Throughout this document, values are a machine-learned model's estimates of what the named functional would produce, not calculations or measurements. Some random noise has been added.

We consider Se on the Si sublattice at the tantalum diboride/SiGe (110) interface (remark: an idealized interface), for which the surrogate r²SCAN minimum segregation energy (interface minus semiconductor interior, at the most favourable site) is about -2.1 eV.
The surrogate HSE functional places the incremental binding energy (separate cluster and interstitial minus the combined complex, all neutral) for a single F interstitial added to the vacancy-dopant cluster Ga3V in diamond-cubic germanium at 3.0 eV.
We report the surrogate HSE binding energy of the complex (positive if bound) for neutral defects for a H–Cl defect pair (H$_\text{i}$–Cl$_\text{Ge}$) in diamond-cubic germanium (Fd$\bar{3}$m) as 2.0 eV.
The surrogate HSE number for the binding energy (positive if they attract) (between neutral defects) of a nearest-neighbor Pd_Ge–C_i pair in α-germanium is about 1.46 eV.
The surrogate HSE functional places the E$_{b}$ (neutral pair from neutral constituents, > 0 is attractive) for a niobium atom occupying a germanium lattice site adjacent to a palladium atom occupying a germanium lattice site (Nb$_\text{Ge}$–Pd$_\text{Ge}$) in zinc-blende Si$_{0.5}$Ge$_{0.5}$ (ordered alloy structure) at 1.69 eV.
Method: surrogate r²SCAN; property: relaxed work of separation (cost per unit area of detaching the film, with the impurity on the more favourable face); structure: the interface between copper (001) and tin dioxide (110) containing Zr at 12.8 atoms per nm² (remark: not checked against measurements); value: 0.7 J m-2.
For a Li–C defect pair ($\mathrm{Li_{i}}$–$\mathrm{C_{i}}$) in MgO, the complex binding energy (neutral pair from neutral constituents, positive if bound) expected from surrogate HSE is 4.52 eV.
The table lists the surrogate r2SCAN+rVV10 relaxed work of separation (cost per unit area of detaching the film, with the impurity on the more favourable face) for lanthanum (111) deposited over 5.9e14 atoms/cm² of S on tantalum carbide (110) (remark: this method has passed no lab check, and failed one on pairs that react) as 4.0 J m-2.
We report the surrogate HSE complex binding energy (> 0 is attractive) for neutral defects for a vanadium-on-Al substitution next to an O vacancy in θ-aluminum(III) oxide (C2/m) as 1.3 eV.
